Machine-learning estimates, not calculations

Compound, Theory, Remark, Result
film of GeO₂(011̄1) (P3₁21) on CaWO₄(112) (I4₁/a), ML-predicted r²SCAN+rVV10, -, work per unit area to separate the interface into two free surfaces 1.16 J/m2
La(111) on ZrO2(001) (tetragonal zirconia structure), ML-predicted r²SCAN+rVV10, this method failed a lab check: a work of adhesion's change between two substrates, reversible work per unit area to separate the interface into two free surfaces 1.8 J/m2
film of Se(101̄0) (P3₁21) on NaN₃(112̄0) (R3̄m), ML-predicted r²SCAN+rVV10, -, work per unit area to separate the interface into two free surfaces 0.22 J/m2
P63/mmc Ti3SiC2(0001) on P4/nmm BaHBr(001), ML-predicted r²SCAN+rVV10, this method failed a lab check: work of separation, work per unit area to separate the interface into two free surfaces 0.86 J/m2
film of CdAs₂(100) (I4₁22) on LaCuOSe(101) (P4/nmm), ML-predicted r²SCAN+rVV10, -, work per unit area to separate the interface into two free surfaces 0.64 J/m2
La(111) on YF3(111) (β-YF3 structure), ML-predicted r²SCAN+rVV10, this method failed a lab check: a work of adhesion's change between two substrates, reversible work per unit area to separate the interface into two free surfaces 1.01 J/m2
film of TiAl₃(001) (I4/mmm) on Cu₂ZnGeS₄(001) (I4̄2m), ML-predicted r²SCAN+rVV10, this method failed a lab check: work of separation, work per unit area to separate the interface into two free surfaces 2.15 J/m2
P63/mmc Ti3AlC2(0001) on P63/mmc Ru(0001), ML-predicted r²SCAN+rVV10, -, work per unit area to separate the interface into two free surfaces 5.42 J/m2